Surrogate-model predictions

With ML-predicted r²SCAN+rVV10, we obtain for Pm-3m LuMg(100) on P4/nmm ZrSiS(001) an ideal work of separation (W_sep) of 2.39 J m-2.
With ML-predicted r²SCAN+rVV10, we obtain for P63/mmc MoSe2(0001) on Fm-3m BaSe(100) an ideal work of separation (W_sep) of 0.34 J m-2.